Properties predicted by machine learning for real and hypothetical materials (not calculations).

When 1L ZrSe2 in contact with TiN(100) is calculated with ML-r²SCAN+rVV10 with HSE06 band edges (remark: this method failed a lab check), the φBn is 0.18 eV.
When 1L MoTe2 in contact with TiS2 is calculated with ML-r²SCAN+rVV10 with HSE06 band edges (remark: this method failed a lab check), the φBn is 1.42 eV.
When monolayer PtTe2 on Co(10-10) is calculated with ML-r²SCAN+rVV10 with HSE06 band edges (remark: this method failed a lab check), the φBn is 0.95 eV.
When 1L PtTe2 in contact with Co(0001) is calculated with ML-r²SCAN+rVV10 with HSE06 band edges (remark: this method failed a lab check), the φBn is 0.92 eV.
We ran ML-r²SCAN+rVV10 with HSE06 band edges on 1L GaSe in contact with NiTe2 (remark: this method failed a lab check) and found that its φBn is 1.18 eV.
When monolayer BiOI on Zn(10-10) is calculated with ML-r²SCAN+rVV10 with HSE06 band edges (remark: this method failed a lab check), the φBn is -0.32 eV.
We ran ML-r²SCAN+rVV10 with HSE06 band edges on 1L WSe2 in contact with Nb2CS2 (remark: this method failed a lab check) and found that its φBn is 1.85 eV.
When 1L MoTe2 in contact with Zn(10-10) is calculated with ML-r²SCAN+rVV10 with HSE06 band edges (remark: this method failed a lab check), the φBn is 0.61 eV.